Machine-learning estimates, not calculations

ML-predicted r2SCAN predicts that vacancy-mediated N diffusion in SiC [P63mc] (4H, on Si's site, paired with a vacancy of Si, charge +2) has a hopping barrier for long-range diffusion of 6.59 eV. ML-r2SCAN predicts that Pt on Zr moving with a neighbouring V_Zr in ZrN [Fm-3m] (rock-salt) has a migration enthalpy of 3.74 eV. ML-predicted r2SCAN gives the +2 state of Si atom at an interstitial site in litharge-type SnO a migration enthalpy of 1.1 eV. ML-HSE06 predicts that Pt_i in charge state +2 in wurtzite BeO has a migration energy of 1.68 eV. estimated r2SCAN gives vacancy-assisted B on Ir sites (with V_Ir) in Ir (fcc) a migration barrier of 1.54 eV. ML-predicted r2SCAN predicts that Pt hopping via vacancies in TiC [Fm-3m] (rock-salt, on Ti's site, paired with a vacancy of Ti) has a migration barrier of 5.08 eV. surrogate HSE06 gives substitutional Mo on the Ga sublattice diffusing with a Ga vacancy in the -2 charge state in GaN [P63mc] (wurtzite) a hopping barrier for long-range diffusion of 2.84 eV. ML-estimated r2SCAN gives the +1 state of Ru on interstitial sites in MoS2 (bulk 2H) a migration enthalpy of 1.1 eV. ML-r2SCAN predicts that N atom at an interstitial site in charge state -3 in CaF2 [Fm-3m] (fluorite-type) has a migration energy of 1.42 eV. estimated HSE06 gives the +1 state of the interstitial As atom in C (diamond-cubic) a kinetic barrier to long-range diffusion of 4.29 eV. surrogate HSE06 gives Ca(Cd) diffusing via V(Cd) in the -2 charge state in zinc-blende CdTe a migration barrier of 1.26 eV. ML-estimated r2SCAN predicts that Ba_Ga + V_Ga complex carrying total charge -4 in Ga2O3 [C2/m] (β-phase) has an energy barrier for diffusion (excluding formation) of 2.39 eV. surrogate r2SCAN gives the +2 state of W in interstitial configuration in Ge [Fd-3m] (diamond-cubic) a migration barrier of 1.22 eV. ML-predicted r2SCAN gives Bi interstitial, q = +1 in anatase TiO2 a rate-limiting migration barrier of 1.08 eV. surrogate r2SCAN gives the interstitial Li atom [+1] in InGaAs2 (ordered zinc-blende) a rate-limiting migration barrier of 0.47 eV.